These calculated values have been blurred a little, so none is exact

Within approximate HSE06, the 1NN complex of Sn substituting for In with the F interstitial in InGaZnO4 [P2/m] (an ordered alloy) (remark: Sn_In–F_i(+2) can rearrange into a lower defect; Sn_In–F_i can rearrange into a lower defect; F_i can rearrange into a lower defect) is found to have a binding energy (positive if they attract) (Fermi level at the valence band's top) of -0.73 eV.
A complex of Mg on the B site and a Mg atom occupying a B site in h-BN [P63/mmc] was studied in approximate HSE06 (remark: Mg_B–Mg_B(+2) can rearrange into a lower defect; the host may rearrange around Mg_B–Mg_B(+2); the host may rearrange around Mg_B–Mg_B(+1); Mg_B–Mg_B can rearrange into a lower defect), where its thermodynamic charge transition level (+2/+1) from the valence band equals 0.19 eV.
A nearest-neighbor pair of a W atom occupying a Hf site and a Si atom occupying a Hf site in monoclinic HfO2 was studied in approximate HSE06 (remark: some electrons of Si_Hf–W_Hf(-3) may be the host's own; some electrons of Si_Hf(-2) may be the host's own), where its binding energy of the -3 complex equals -0.18 eV.
Ag on Zn's site next to a vacancy of Zn in zinc-blende ZnS was studied in approximate HSE06 (remark: Ag_Zn–v_Zn can rearrange into a lower defect), where its association energy for Ag_Zn(-1) + v_Zn(-1) → Ag_Zn–v_Zn(-2) equals 0.51 eV.
Within approximate HSE06, an extra H atom between lattice sites immediately neighbouring one W atom in place of a host In atom in bixbyite In2O3 is found to have a binding energy of the +4 complex of -0.82 eV.
Ge on La's site next to a vacancy of La in hexagonal La2O3 [P-3m1] was studied in approximate HSE06 (remark: some electrons of Ge_La–v_La(-6) may be the host's own; Ge_La–v_La(-6) may not be converged; Ge_La–v_La can rearrange into a lower defect; the host may rearrange around Ge_La–v_La(-6)), where its complex binding energy for total charge -6 equals -1.02 eV.
The first-neighbour pair formed by B occupying one Si site and a vacancy left by a missing O atom in hafnon (HfSiO4) was studied in approximate HSE06, where its position of the +1/0 level above the VBM equals 4.02 eV.
Within approximate HSE06, the O-on-N substitution and the Al monovacancy on neighbouring sites in wurtzite AlN is found to have a -1/-2 thermodynamic level (from VBM) of 2.32 eV.